Sc2Mg3Zn3 [Pm] | ML-DFT-r2SCAN | plasma frequency: 4.0 eV